Rough figures, taken from calculations and perturbed at random.

With approximate r²SCAN+rVV10, the unrelaxed work of separation W_sep for the single-layer GeSe/Cr(100) interface (remark: the sheet didn't stay whole) is about 4.6 J/m2.
Our approximate r²SCAN+rVV10 estimate of the unrelaxed work of separation W_sep for monolayer PdS2 on VSe2 is about 0.51 J/m2.
The approximate r²SCAN number for the unrelaxed work of separation of the a-HfO2–crystalline Pt interface, interfacial oxygen 7 nm⁻² (remark: a learned potential made the glass) is 2.16 J/m2.
For the single-layer phosphorene/Sc(0001) interface (remark: the sheet didn't stay whole), approximate r²SCAN+rVV10 gives the unrelaxed work of separation W_sep as 3.8 J/m2.
The approximate r²SCAN+rVV10 unrelaxed work of separation W_sep for the single-layer α-In2Se3 (octahedral In down)/PtTe2 interface is about 0.71 J/m2.
[approximate r²SCAN] The unrelaxed work of separation for CrNi on amorphous HfSiO4 (remark: a learned potential made the glass) is about 0.9 J/m2.
When the a-SiO2–Ti3Hf interface (remark: a learned potential made the glass) is treated with approximate r²SCAN, the unrelaxed work of separation is about 3.4 J/m2.
Within approximate r²SCAN+rVV10, the unrelaxed work of separation W_sep for the single-layer MoSSe (S side down)/ZrSiTe interface comes to 0.1 J/m2.
The approximate r²SCAN functional places the unrelaxed work of separation for the a-Al2O3–crystalline NbC interface (remark: a learned potential made the glass) at about 1.1 J/m2.
Method: approximate r²SCAN; property: unrelaxed work of separation; structure: the a-Al2O3–largely disordered LuTi interface, interfacial oxygen 2 nm⁻² (remark: a learned potential made the glass); value: 3.5 J/m2.
For the unrelaxed work of separation W_sep for the single-layer arsenene/Al(110) interface, the approximate r²SCAN+rVV10 value is about 0.25 J/m2.
Estimated unrelaxed work of separation for the a-Al2O3–crystalline NbTa interface, interfacial oxygen 7 nm⁻² (remark: a learned potential made the glass) (approximate r²SCAN): 1.7 J/m2.
For the a-Al2O3–Sr interface (remark: a learned potential made the glass), we find the approximate r²SCAN unrelaxed work of separation to be 2.64 J/m2.
For crystalline ZrAlN2 on amorphous HfSiO4 with 7 O/nm² between them (remark: a learned potential made the glass), the unrelaxed work of separation at the approximate r²SCAN level of theory is 3.4 J/m2.
The unrelaxed work of separation obtained with approximate r²SCAN for the a-ZrO2–crystalline MoTaC2 interface, interfacial oxygen 4.5 nm⁻² (remark: a learned potential made the glass) is 3.39 J/m2.
If you need the unrelaxed work of separation W_sep for monolayer MoS2 on Fe(110), approximate r²SCAN+rVV10 gives 1.15 J/m2.
System: the single-layer MoSe2/Pt(111) interface; functional: approximate r²SCAN+rVV10; unrelaxed work of separation W_sep: about 1.41 J/m2.
The unrelaxed work of separation obtained with approximate r²SCAN for the a-Al2O3–largely disordered Tl3Ru interface (remark: a learned potential made the glass) is 0.60 J/m2.
